The following values are all machine-learning estimates of the named functional's results, rather than calculations or measurements. Some random noise has been added.

When an extra Mn atom between lattice sites located at the Si(001)/Ta₂Si boundary (remark: an idealized interface) is treated with surrogate r2SCAN meta-GGA, the interface segregation energy is -2.4 eV.
At the surrogate r2SCAN+rVV10 level, the relaxed work of separation (cost per unit area of detaching the film, with the impurity on the more favourable face) for the Au(111)/B-terminated W₂B(001) interface after the addition of an amount of Cr equivalent to 1/2 ML (remark: this method has passed no lab check, and failed one on pairs that react) is about 3.3 J m⁻².
The surrogate HSE06 hybrid DFT functional places the binding energy of the added interstitial for a cluster of four B substituted next to a vacancy in diamond-cubic Ge (Fd-3m) with Mn at an interstitial site attached (remark: all defects neutral) at 3.3 eV.
If surrogate HSE06 hybrid DFT is used for a defect pair in 1L WS₂ with an adsorbed C atom next to a single As atom replacing S, the resulting pair stabilization energy (energy saved by combining two neutral defects into a neutral complex) is 0.1 eV.
Q: What is the surrogate HSE06 hybrid DFT binding energy (positive if they attract) (between neutral defects) for the F-Li pair (F_O–Li_i) in B4 ZnO? A: 0.1 eV.
[surrogate r2SCAN meta-GGA] The interfacial work of separation for Fe(110) in contact with Ni₂B(101) across an interface containing Zr at a coverage of 3/4 ML (remark: not checked against measurements) is about 3.9 J m⁻².
